A machine-learned model estimated all of the following values to approximate the stated functional; they are not calculations or measurements. Some random noise has been added.

Turning to Na on Si's site next to P on Si's site in α-quartz SiO2 (P3221), the surrogate HSE06 binding energy (positive if they attract) (between neutral defects) amounts to 7.1 eV.
Q: What is the surrogate HSE06 association energy (positive means attraction) for neutral defects for the lanthanum–bismuth complex (LaZn–BiO) in wurtzite ZnO (P6$_3$mc)? A: about 0.4 eV.
For the fluorine-germanium pair (F_i–Ge_Ga) in monoclinic Ga2O3, the binding energy of the complex (neutral pair from neutral constituents, positive means attraction) at the surrogate HSE06 level of theory is about 3.7 eV.
Our surrogate HSE06 estimate of the E_bind for neutral defects (> 0 is attractive) for the Mn-Pd pair (Mn_i–Pd_i) in GaSb is 1.2 eV.
In this work, the binding energy of the complex for neutral pair from neutral constituents (energy released on pairing) for the (Zn_{i} + Co_{Al}) complex in alpha-Al2O3 (R-3c) at the surrogate HSE06 level is about 2.4 eV.
Q: What is the surrogate HSE06 binding energy (isolated defects minus complex) for neutral pair from neutral constituents for Sr on Ga's site next to interstitial Nb in β-Ga2O3 (C2/m)? A: 4.1 eV.
The surrogate HSE06 complex binding energy (positive = bound) for neutral pair from neutral constituents for a vacancy of Zn next to Sb on Se's site in zinc-blende ZnSe (F-43m) is 0.8 eV.
Checked the surrogate HSE06 binding energy Eb (neutral pair from neutral constituents, energy released on pairing) for the (Cd_Zn + Cl_Se) complex in zinc-blende ZnSe (F-43m) and got 0.9 eV.
For reference, the surrogate HSE06 binding energy (positive if they attract) (between neutral defects) for a Re_B-Zn_i pair in zinc blende boron nitride is 0.1 eV.
Checked the surrogate HSE06 pair binding energy (neutral defects, positive means attraction) for a vacancy of O next to interstitial Li in anatase TiO2 (I41/amd) and got about 0.69 eV.
Next is monolayer MoS₂ containing the Hf adatom and a single Pt adatom as nearest neighbours, where surrogate HSE06 puts the complex binding energy (sum of the two neutral formation energies minus that of the neutral pair) at 2.30 eV.
We report the surrogate HSE06 association energy for neutral pair from neutral constituents (positive = bound) for the tin-tungsten pair (Sn_Sr–W_i) in tetragonal strontium titanate (No. 140) as 2.5 eV.
At the surrogate HSE06 level, the E_b for neutral pair from neutral constituents (> 0 is attractive) for the zirconium–palladium complex (Zr(i)–Pd(In)) in bixbyite In2O3 is 3.4 eV.
Within surrogate HSE06, the association energy (positive means attraction) for neutral pair from neutral constituents for an antimony–tellurium defect pair (Sb_C–Te_C) in 4H-SiC comes to 0.3 eV.
